# Approximate values from a learned model for materials that may not exist

We ran an ML model of a dielectric-dependent hybrid with spin–orbit coupling on the K$_x$Na$_{1-x}$TaO$_3$ (x = 0.5)/K$_{0.5}$Ag$_{0.5}$Ta$_{0.25}$Nb$_{0.75}$O$_3$ heterojunction (substrate: SrTiO$_3$(001)) (remark: this method failed a lab check) and found that its hole barrier from the first layer into the second is -0.7 eV.

We ran ML-r²SCAN+rVV10 on ClF$_6$H$_2$N$_3$SSi$_4$ in P$\bar{1}$, #2 and found that its mean electron mass is 1.2 m_e.